Estimates, from a fitted model

For each compound: ML-estimated highest phonon frequency [cm⁻¹]; ML-estimated incompressibility [GPa]
RbCOBr: 1764 13
LuScO3: 668 180
TaGeAs: 283 160
PrSrRhO₄: 646 140
BrON: 1548 9
GeIrTe₄: 224 48
SrLu₂NiO₅: 777 150
TiMgSi₃O₉ (No. 188): 1115 140
K₂NaGa₀.₉₉V₀.₀₁F₆: 542 48
Ag₂Ca₆O₂₅Tm₂V₆: 891 100
SrZrF₆: 608 41
RhS3Br5: 442 12
Rb₂Ga₇As₂: 231 36
Si2NiO5: 1105 130
NaCuN₂: 1399 38
MgMoS₄ (No. 13): 498 45
Sc₂Se₃: 284 56
Sr₂CuTeS₆: 396 43
NiSe0.33S1.67 (Pa-3): 462 90
CsVSi₃O₉: 1178 69
NaNiN: 802 61
CeAuIn₂ (No. 129): 163 75
Li₆BiB₃O₉: 1309 61
K₃V₂Br₉ (No. 194): 277 14